{"formula": "LiBaGaSb2", "sg": "I-4m2", "case": "Sb and Ga on each other's sites, charge: 0", "xc": "ML-r²SCAN+rVV10", "energy to exchange two nearby atoms [eV]": 1.99}
{"formula": "MoRhP2", "sg": "P63/mmc", "case": "Rh and Mo on each other's sites, charge: 0", "xc": "ML-r2SCAN", "energy to exchange two nearby atoms [eV]": 2.38}
{"formula": "SbTe", "sg": "P-3m1, no. 164", "case": "Sb–Te exchange defect, charge: 0", "xc": "ML-r²SCAN+rVV10", "energy to exchange two nearby atoms [eV]": 0.29}
{"formula": "Zr26N27", "sg": "Fm-3m, no. 225", "case": "N–Zr exchange defect, charge: 0", "xc": "ML-r2SCAN", "energy to exchange two nearby atoms [eV]": 10.94}
{"formula": "Sc3Te8P3", "sg": "I4, no. 79", "case": "P–Te exchange defect, charge: 0", "xc": "ML-r2SCAN", "energy to exchange two nearby atoms [eV]": 0.90}
{"formula": "ordered Sr0.8Ca0.2O", "sg": "I4/m, no. 87", "case": "Ca–Sr exchange defect, charge: 0", "xc": "ML-r2SCAN", "energy to exchange two nearby atoms [eV]": 0.00}
{"formula": "ZnSn2GeCl2", "sg": "I4/mcm", "case": "Ge and Sn on each other's sites, charge: 0", "xc": "ML-r2SCAN", "energy to exchange two nearby atoms [eV]": 0.52}
{"formula": "AgGa2", "sg": "P6/mmm", "case": "Ga and Ag on each other's sites, charge: 0", "xc": "ML-r2SCAN", "energy to exchange two nearby atoms [eV]": 0.46}
{"formula": "Ca2NiAg", "sg": "P2/m, no. 10", "case": "Ni–Ag exchange defect, charge: 0", "xc": "ML-r2SCAN", "energy to exchange two nearby atoms [eV]": 0.21}
{"formula": "Ra3TiS5", "sg": "I4/mcm", "case": "Ra and S on each other's sites, charge: 0", "xc": "ML-r2SCAN", "energy to exchange two nearby atoms [eV]": 6.73}
{"formula": "LaMnSi", "sg": "P4/nmm, no. 129", "case": "Mn–Si exchange defect, charge: 0", "xc": "ML-r2SCAN", "energy to exchange two nearby atoms [eV]": 2.58}
{"formula": "Na2HfP2", "sg": "P-3m1, no. 164", "case": "Na–P exchange defect, charge: 0", "xc": "ML-r2SCAN", "energy to exchange two nearby atoms [eV]": 3.27}
{"formula": "V5Sn", "sg": "Cmmm, no. 65", "case": "Sn–V exchange defect, charge: 0", "xc": "ML-r2SCAN", "energy to exchange two nearby atoms [eV]": 0.41}
{"formula": "HfNiPdZn", "sg": "I-4m2, no. 119", "case": "Pd–Ni exchange defect, charge: 0", "xc": "ML-r2SCAN", "energy to exchange two nearby atoms [eV]": 0.13}
{"formula": "Cu2SiAg2Sb", "sg": "P-4, no. 81", "case": "Ag–Si exchange defect, charge: 0", "xc": "ML-r2SCAN", "energy to exchange two nearby atoms [eV]": 0.32}
{"formula": "Lu5InS", "sg": "P4/mmm, no. 123", "case": "In–Lu exchange defect, charge: 0", "xc": "ML-r2SCAN", "energy to exchange two nearby atoms [eV]": 2.22}
{"formula": "oxalonitrile (C2N2)", "sg": "Pa-3, no. 205", "case": "N–C exchange defect, charge: 0", "xc": "ML-r2SCAN", "energy to exchange two nearby atoms [eV]": 2.23}
{"formula": "InGa7Sb8Te24", "sg": "R3m, no. 160", "case": "Sb–Ga exchange defect, charge: 0", "xc": "ML-r²SCAN+rVV10", "energy to exchange two nearby atoms [eV]": 0.23}
{"formula": "Y6Mn2Co9Pd", "sg": "P-43m, no. 215", "case": "Co–Pd exchange defect, charge: 0", "xc": "ML-r2SCAN", "energy to exchange two nearby atoms [eV]": 0.02}
{"formula": "Sc2B2O5", "sg": "C2/m, no. 12", "case": "B–Sc exchange defect, charge: 0", "xc": "ML-r2SCAN", "energy to exchange two nearby atoms [eV]": 4.66}
{"formula": "YZr4Ga6Mo2", "sg": "Pnma, no. 62", "case": "Ga–Mo exchange defect, charge: 0", "xc": "ML-r2SCAN", "energy to exchange two nearby atoms [eV]": 1.55}
{"formula": "Mg2Ir5SiC2", "sg": "P4/mbm, no. 127", "case": "Si–Mg exchange defect, charge: 0", "xc": "ML-r2SCAN", "energy to exchange two nearby atoms [eV]": 2.37}
{"formula": "Pd3Ga4", "sg": "R-3m, no. 166", "case": "Pd–Ga exchange defect, charge: 0", "xc": "ML-r2SCAN", "energy to exchange two nearby atoms [eV]": 1.13}
{"formula": "SrTa2O6", "sg": "P-31m", "case": "Ta and Sr on each other's sites, charge: 0", "xc": "ML-r2SCAN", "energy to exchange two nearby atoms [eV]": 6.17}